{"formula": "Mg1 Se2 Zn1", "sg": "P-4m2", "case": "Al interstitial defect, in the growth that favours it most", "xc": "ML-r²SCAN+rVV10 with HSE06 band edges", "remark": "further charges may be stable", "formation energy with the Fermi level at midgap [eV]": 2.14}
{"formula": "Al4 Au2 Ni2 Ta1", "sg": "P4/mmm", "xc": "ML-r²SCAN+rVV10", "shear elastic modulus [GPa]": 62}
{"formula": "Cs2LaF5", "sg": "Pnma", "xc": "ML-r²SCAN+rVV10", "formation energy [eV/atom]": -3.73}
{"formula": "Au4 Ba1 Sr1", "sg": "P6/mmm", "xc": "ML-r2SCAN meta-GGA", "formation energy [eV/atom]": -0.80}
{"formula": "amorphous Sb13Zn6Se81", "xc": "ML-r²SCAN with HSE06's shift", "remark": "a learned potential made the glass; this method failed a lab check", "predicted Tauc gap energy ET [eV]": 1.28}
{"formula": "Pb4 Se5 Sr1", "sg": "R-3m", "case": "Sr self-interstitial", "xc": "ML-r²SCAN with HSE06 band edges", "remark": "further charges may be stable", "(-1/0) defect level above the top of the valence band [eV]": 1.29}
{"formula": "Ba3 F2 In6 O11(100) surface", "sg": "P21", "case": "from the bulk band edges", "xc": "ML-r2SCAN meta-GGA", "ionisation energy [eV]": 5.81}
{"formula": "As10 Ba12 Ca5 Te3", "sg": "P1", "xc": "ML-r²SCAN+rVV10, quasi-harmonic to first order", "mean linear thermal expansion coefficient at 300 K from r2SCAN [ppm/°C]": 13.6}
{"formula": "Al2 Cl1 I1 Se2(110) surface", "sg": "Cm", "xc": "ML-RPBE", "S adsorption energy (RPBE) [eV]": 0.29}
{"formula": "BaPd4HgCd", "sg": "Cmmm", "case": "(010) surface", "xc": "ML-DFT-LDA", "work function φ [eV]": 3.47}
{"formula": "O8 Sr2 W3", "sg": "C2/c", "xc": "ML-r²SCAN+U, with HSE06's ε∞", "total (electronic + ionic) dielectric constant": 11.6}
{"formula": "Mg1 N2 Ti2(112) surface", "sg": "P4/nmm", "xc": "ML-r2SCAN meta-GGA", "specific surface energy [J/m^2]": 1.50}
{"formula": "YZnGaGe3Pd4", "sg": "P4/mmm", "xc": "ML-r2SCAN meta-GGA", "formation energy [eV/atom]": -0.58}
{"formula": "elemental chromium", "sg": "Pm-3n", "case": "Ru at infinite dilution", "xc": "ML-r2SCAN meta-GGA", "solution energy E_sol (elemental solute reference) [eV]": 0.43}
{"formula": "Ba (110) on Si-terminated Mo3Si (110) (A15 type)", "xc": "ML-r²SCAN+rVV10", "remark": "this method failed a lab check", "reversible work per unit area to separate the interface into two free surfaces [J/m^2]": 1.90}
{"formula": "C solute in Ir at 700 K", "xc": "ML-r2SCAN meta-GGA", "grain-boundary segregation free energy ΔG_seg [eV]": -1.19}